ML-r2SCAN predicts that CaGdAs4Pd3Rh3 in C2/m has a formation energy from the elements of -0.83 eV/atom. ML-r2SCAN+rVV10 on a learned potential's paths predicts that v_Li migration in LiHgI₃ in Cmc2₁ (ion charge: 1, path: the easiest) has a diffusion barrier of 0.45 eV. ML-r2SCAN gives Al₂Ta₂O₇F₂ in C2/m a high-frequency relative permittivity of 3.48. ML-r2SCAN gives Sr₅Sb₄As₆H₄₀ in Pbcn a high-frequency relative permittivity of 3.75. ML-r2SCAN predicts that IrH₂ (110) in Fm-3m has a r²SCAN ΔE_ads(F) of -0.23 eV. ML-r2SCAN+rVV10 with HSE06 band edges predicts that Hf on Sn's site in Al4SnS7 in Pc (in the growth that favours it most) (remark: further charges may be stable) has a midgap formation energy of 2.08 eV. ML-r2SCAN gives the (10-11) surface of GeSiH3 in P-3 (from the bulk band edges) a valence band maximum below the vacuum level of 5.30 eV. ML-r2SCAN with HSE06 band edges gives a RhPb₂/CdZnTe₂ (110) stack (remark: this method failed a lab check) an n-type SBH of 0.69 eV. ML-r2SCAN predicts that U₃Ge₂SO₁₆ in P1 has an isotope-pure κ_ph at room temperature, averaged over directions (BTE, r2SCAN) of 1.58 W/m-K. ML-r2SCAN+rVV10 predicts that the (001) surface of BeSiPON3 in P21/m has a valence band maximum below the vacuum level of 6.79 eV. ML-r2SCAN+rVV10 predicts that amorphous Al₀.₅Hf₀.₄₆W₀.₀₄O₁.₇₉ (remark: a learned potential made the glass) has a mass density (ρ) of 6.73 g/cc. ML-r2SCAN+rVV10 gives C₁₈H₁₂F₄MnTi₂O₆ in P-1 an average electron effective mass of 14.6 mₑ. ML-r2SCAN predicts that Mg₄PdSi₄ in C2/m has a plasma frequency of 4.32 eV. ML-PBEsol predicts that Ti₃MoGa₄ in I4/mmm has a bulk modulus of 144 GPa. an ML model of a dielectric-dependent hybrid + SOC gives KTa0.25Nb0.75O3/SrZr0.75Hf0.25O3 on NdGaO3(001) (remark: this method failed a lab check) an E_v(KTa₀.₂₅Nb₀.₇₅O₃) - E_v(SrZr₀.₇₅Hf₀.₂₅O₃) of 0.23 eV. ML-r2SCAN+rVV10 with HSE06 band edges gives Pnma NiGe(101) on P63/mmc MoTe2(0001) (remark: this method failed a lab check) an n-type SBH of 0.40 eV.